| Formula | Space group | Method | Spin splitting Δ$_{CB}$ [meV] |
|---|---|---|---|
| C22H12Br2N2O | P-1 | ML-r²SCAN + spin-orbit coupling | 0.0 |
| Hg2Mg3SeS4 | R3 | ML-r²SCAN + spin-orbit coupling | 0.0 |
| C$_{16}$H$_{14}$V$_4$O$_2$S | P$\bar{1}$ | ML-r²SCAN + spin-orbit coupling | 0.0 |
| K$_2$InSb$_2$AsAu$_4$Se$_{10}$ | Fdd2 | ML-r²SCAN + spin-orbit coupling | 6.5 |
| B$_{20}$H$_{15}$SeO$_3$ | P$\bar{1}$ | ML-r²SCAN + spin-orbit coupling | 0.0 |
| TlKI$_4$ | P2$_1$/c | ML-r²SCAN + spin-orbit coupling | 0.0 |
| CsFr$_2$LiH$_4$ | Cmcm | ML-r²SCAN + spin-orbit coupling | 0.0 |
| C2H8AuIN4S2 | C2/c | ML-r²SCAN + spin-orbit coupling | 0.0 |
| SrLaCuSe$_3$ | Pnma | ML-r²SCAN + spin-orbit coupling | 0.0 |
| RbN3 | I4/mcm | ML-r²SCAN + spin-orbit coupling | 0.0 |
| Y$_4$GaSiO$_8$N | I$\bar{4}$2m | ML-r²SCAN + spin-orbit coupling | 0.0 |
| Ac$_5$Y$_3$O$_{12}$ | I2$_1$2$_1$2$_1$ | ML-r²SCAN + spin-orbit coupling | 0.0 |
| SnLaP$_2$S$_6$ | P2$_1$/c | ML-r²SCAN + spin-orbit coupling | 0.0 |
| TlSc$_{13}$Te$_{20}$ | C2/m | ML-r²SCAN + spin-orbit coupling | 0.0 |
| Cs$_2$RbI$_3$ | P$\bar{3}$m1 | ML-r²SCAN + spin-orbit coupling | 0.0 |
| CaCdAsI | R$\bar{3}$m | ML-r²SCAN + spin-orbit coupling | 0.0 |
| Al$_2$SeO$_6$ | Pnnm | ML-r²SCAN + spin-orbit coupling | 0.0 |
| Pt$_2$Pd$_3$Se$_8$ | Pbam | ML-r²SCAN + spin-orbit coupling | 0.0 |
| C$_{12}$H$_8$F$_{12}$Cl$_2$N$_2$ | P$\bar{1}$ | ML-r²SCAN + spin-orbit coupling | 0.0 |
| Li2SnBr6 | P4/mnc | ML-r²SCAN + spin-orbit coupling | 0.0 |
| FrNaBeTe$_2$ | P$\bar{1}$ | ML-r²SCAN + spin-orbit coupling | 0.0 |
| NbOIBrCl | C2 | ML-r²SCAN + spin-orbit coupling | 9.2 |
| KHgClF$_2$ | P2$_1$/m | ML-r²SCAN + spin-orbit coupling | 0.0 |
| Na$_2$PdTe$_3$O$_{12}$ | R$\bar{3}$m | ML-r²SCAN + spin-orbit coupling | 0.0 |